Throughout this document, values are a machine-learned model's estimates of what the named functional would produce, not calculations or measurements. Some random noise has been added.

The ML-predicted HSE06 number for the binding energy (neutral pair relative to its separate neutral parts, positive if bound) of Hf at an interstitial site and the C interstitial in adjacent positions in the zinc-blende AlAs lattice is 3.19 eV.
The ML-predicted HSE06 neutral-state binding energy for tetragonal SrTiO3 containing an interstitial Zn atom and the Cl_i defect as nearest neighbours is about 3.40 eV.
Applied to polar orthorhombic HfO2 containing an interstitial Ag atom and an extra Hf atom between lattice sites as nearest neighbours, ML-predicted HSE06 gives the neutral binding energy (referenced to the two isolated neutral defects, positive if pairing is favoured) as about -0.2 eV.
According to ML-predicted HSE06, the neutral binding energy (referenced to the two isolated neutral defects, positive if pairing is favoured) for one N atom in an interstitial position immediately neighbouring the Au-on-Al substitution in rhombohedral LaAlO3 equals 2.0 eV.
The neutral-pair binding energy for substitutional Pd on the Zr site adjacent to a single O vacancy in monoclinic ZrO2, according to ML-predicted HSE06, is 5.21 eV.
ML-predicted HSE06 pairwise binding energy for a defect pair in ZrSiO4 with the O vacancy next to substitutional C on the O site (remark: all defects neutral): about 2.5 eV.
What does ML-predicted HSE06 give for the neutral-pair binding energy of the nearest-neighbour configuration of a single H interstitial and one Co atom in an interstitial position in AlAs (F-43m)? 2.2 eV.
For reference, the ML-predicted HSE06 binding energy (separated minus paired, all defects neutral) for the Bi-on-O substitution next to one C atom in place of a host O atom in HfZrO4 (Pc) is about 2.07 eV.
